Neural-network predictions.

R-3m Bi2Se3(0001) on Fd-3m C(100); ML-r2SCAN+rVV10 with HSE06 band edges; valence-band edge of Bi$_2$Se$_3$ above that of C: 0.76 eV